Machine-learning estimates, not calculations

| Formula | Symmetry | System | Functional | Result |
|---|---|---|---|---|
| cubic In$_{2}$O$_{3}$ | - | indium-site beryllium paired with the oxygen vacancy | ML-estimated HSE06 | binding energy (positive means attraction) for Fermi level at the host's own trapped hole's level 0.38 eV |
| monoclinic ZrO$_{2}$ | - | zirconium-site barium paired with zirconium-site strontium | ML-HSE06 | binding energy (positive means attraction) for neutral pair from neutral constituents 1.54 eV |
| ordered Hf$_{0.5}$Zr$_{0.5}$O$_{2}$ | Pc | hafnium-site germanium paired with the hafnium vacancy, chemically ordered alloy | ML-predicted HSE06 | binding energy (positive means attraction) for (Ge$_{Hf}$-V$_{Hf}$)[−6] from Ge$_{Hf}$[−2] + V$_{Hf}$[−4] -0.68 eV |
| InGaZnO$_{4}$ | P2/m | oxygen-site arsenic paired with gallium-site scandium, chemically ordered alloy | ML-predicted HSE06 | binding energy (positive means attraction) for neutral pair from neutral constituents -0.02 eV |
| Ge | - | bismuth on a lattice site paired with lutetium on a lattice site | surrogate HSE06 | binding energy (positive means attraction) for (Bi$_{Ge}$-Lu$_{Ge}$)[0] from Bi$_{Ge}$[+1] + Lu$_{Ge}$[−1] 0.49 eV |
| 4H-SiC | P6$_{3}$mc | silicon-site vanadium paired with an interstitial cobalt atom | ML-estimated HSE06 | binding energy (positive means attraction) for neutral pair from neutral constituents 1.85 eV |
| monoclinic HfO2 | P21/c | F on O's site next to Nb on Hf's site | ML-HSE06 | binding energy (positive means attraction) for (F$_{O}$-Nb$_{Hf}$)[−2] from F$_{O}$[−1] + Nb$_{Hf}$[−1] 0.27 eV |
| 2H-MoS$_{2}$ | - | molybdenum-site gallium paired with the sulfur vacancy | ML-HSE06 | binding energy (positive means attraction) for Fermi energy at mid-gap 0.78 eV |
| wurtzite GaN | P63mc | P on Ga's site next to Ti on Ga's site | ML-estimated HSE06 | binding energy (positive means attraction) for (P$_{Ga}$-Ti$_{Ga}$)[+1] from P$_{Ga}$[+1] + Ti$_{Ga}$[0] 0.56 eV |
| theta-Al2O3 | C2/m | Fe on Al's site next to Ga on Al's site | ML-HSE06 | binding energy (positive means attraction) for (Fe$_{Al}$-Ga$_{Al}$)[−1] from Fe$_{Al}$[−1] + Ga$_{Al}$[0] -0.01 eV |
| rutile SnO$_{2}$ | - | tin-site aluminum paired with tin-site hafnium | ML-HSE06 | binding energy (positive means attraction) for (Al$_{Sn}$-Hf$_{Sn}$)[0] from Al$_{Sn}$[0] + Hf$_{Sn}$[0] 0.19 eV |
| rutile (TiO$_{2}$) | - | titanium-site lithium paired with oxygen-site selenium | ML-HSE06 | binding energy (positive means attraction) for (Li$_{Ti}$-Se$_{O}$)[−1] from Li$_{Ti}$[−3] + Se$_{O}$[+2] 0.92 eV |